| compound | space group | functional | electron effective mass m* [m_e] |
|---|---|---|---|
| FeBiO2F2 | No. 15 | ML-r2SCAN+U | 14 |